Estimated by a model fitted to DFT

hexagonal C(0001) on top of monoclinic HfSe3(001)
functional: ML-estimated r2SCAN+rVV10
remark: this method failed a lab check: work of separation
work of separation (WoS): 0.3 J/m²

P4/nmm ZrSiSe(001) on Fm-3m SrCl2(111)
functional: ML-estimated r2SCAN+rVV10
remark: this method failed a lab check: work of separation
work of separation (WoS): 0.2 J/m²

rhombohedral CrCl3(0001) on top of tetragonal CuGaS2(103)
functional: ML-estimated r2SCAN+rVV10
work of separation (WoS): 0.3 J/m²

orthorhombic YSi(010) on top of hexagonal NiSb(10-10)
functional: ML-estimated r2SCAN+rVV10
work of separation (WoS): 1.9 J/m²

α-Pt2Si(101) on top of β-Ba2TiO4(010)
functional: ML-estimated r2SCAN+rVV10
remark: this method failed a lab check: work of separation
work of separation (WoS): 0.8 J/m²

Fm-3m ThN(100) on Fm-3m HfN(100)
functional: ML-estimated r2SCAN+rVV10
work of separation (WoS): 1.5 J/m²

rhombohedral Zr3O(11-23) on top of hexagonal PtSn(10-11)
functional: ML-estimated r2SCAN+rVV10
work of separation (WoS): 3.6 J/m²

B2 ErMg(111) on top of hexagonal ScB2(10-11)
functional: ML-estimated r2SCAN+rVV10
work of separation (WoS): 2.8 J/m²

cubic Cu3Au(100) on top of oP10-CrB4(101)
functional: ML-estimated r2SCAN+rVV10
work of separation (WoS): 3.5 J/m²

cubic LaSb(100) on top of cubic ScS(100)
functional: ML-estimated r2SCAN+rVV10
work of separation (WoS): 0.7 J/m²

cubic ZrIr3(100) on top of tetragonal Cu2ZnSnSe4(001)
functional: ML-estimated r2SCAN+rVV10
remark: this method failed a lab check: work of separation
work of separation (WoS): 3 J/m²

cubic CdS(100) on top of tetragonal Cu2HgSiTe4(001)
functional: ML-estimated r2SCAN+rVV10
work of separation (WoS): 1.1 J/m²